Machine-learning estimates, not calculations

bct In(101)/orthorhombic Rh2S3(001) was studied in ML-r2SCAN+rVV10 (remark: this method failed a lab check: work of separation), where its work of separation (WoS) equals 1.57 J m-2.
Within ML-r2SCAN+rVV10, Be(0001) on LiCl(001) (rock salt structure) (remark: this method failed a lab check: a work of adhesion's change between two substrates) is found to have an interfacial cleavage energy of 0.3 J m-2.
monoclinic Pb2O3(10-1)/tetragonal MnO2(100) was studied in ML-r2SCAN+rVV10, where its work of separation (WoS) equals 1.18 J m-2.
Within ML-r2SCAN+rVV10, Pnma Ru2Si(001) on R-3m CaCN2(11-20) (remark: this method failed a lab check: work of separation) is found to have a work of separation (WoS) of 1.06 J m-2.
cubic CuI(110)/cation-ordered rock-salt Li3NbO4(110) was studied in ML-r2SCAN+rVV10, where its work of separation (WoS) equals 0.44 J m-2.
Within ML-r2SCAN+rVV10, tetragonal V3B2(100)/cubic CaSe(100) (remark: this method failed a lab check: work of separation) is found to have a work of separation (WoS) of 1.71 J m-2.
orthorhombic NiGe(001)/cubic Rb2TeCl6(110) was studied in ML-r2SCAN+rVV10 (remark: this method failed a lab check: work of separation), where its work of separation (WoS) equals 0.36 J m-2.
the Nb-terminated 211 MAX-type Nb2AlC(0001)/Al(001) interface was studied in ML-r2SCAN+rVV10 (remark: this method has passed no lab check, and failed one on pairs that react), where its interfacial cleavage energy equals 4.34 J m-2.
trigonal SrZn2P2(0001)/cubic OsSi(100) was studied in ML-r2SCAN+rVV10, where its work of separation (WoS) equals 2.3 J m-2.
Within ML-r2SCAN+rVV10, tetragonal CuAl2(110)/hexagonal Ta2AlC(0001) is found to have a work of separation (WoS) of 4.12 J m-2.
tetragonal Hf3Te2(001)/cubic ScPt3(100) was studied in ML-r2SCAN+rVV10, where its work of separation (WoS) equals 1.42 J m-2.
cubic NbN(100)/β-TeO3(10-11) was studied in ML-r2SCAN+rVV10 (remark: this method failed a lab check: work of separation), where its work of separation (WoS) equals 4.9 J m-2.
cubic TiNiSn(110)/cubic ZnGa2O4(110) was studied in ML-r2SCAN+rVV10, where its work of separation (WoS) equals 2.47 J m-2.
B2 ThTe(111)/cubic TiIr3(100) was studied in ML-r2SCAN+rVV10, where its work of separation (WoS) equals 4.05 J m-2.
tetragonal Zr3Si(100)/rhombohedral Zr3O(10-11) was studied in ML-r2SCAN+rVV10, where its work of separation (WoS) equals 3.72 J m-2.
P6/mmm HfB2(10-11) on Fd-3m YRh2(111) was studied in ML-r2SCAN+rVV10, where its work of separation (WoS) equals 3.65 J m-2.